Rough figures, taken from calculations and perturbed at random

{"formula": "wurtzite GaN", "sg": "P63mc", "case": "Si on Ga's site next to interstitial N", "xc": "approximate HSE06", "pairing energy (energy cost of separating the pair) for (Si_Ga-Nᵢ)[2+] formed from Si_Ga[+] + Nᵢ[+] [eV]": -0.72}
{"formula": "monoclinic HfO2", "sg": "P21/c", "case": "W on Hf's site", "xc": "approximate HSE06", "charge-state transition level (2+/+) under the CBM [eV]": 2.78}
{"formula": "monoclinic ordered Hf₀.₅Zr₀.₅O₂", "sg": "Pc, monoclinic", "case": "N_O-Si_Hf complex, alloy in an ordered configuration", "xc": "approximate HSE06", "pairing energy (energy cost of separating the pair) for (N_O-Si_Hf)[2+] formed from N_O[2+] + Si_Hf[0] [eV]": 1.71}
{"formula": "monoclinic Ga₂O₃", "case": "S_O-Ti_Ga complex", "xc": "approximate HSE06", "pairing energy (energy cost of separating the pair) for Fermi energy at the conduction band edge [eV]": 0.31}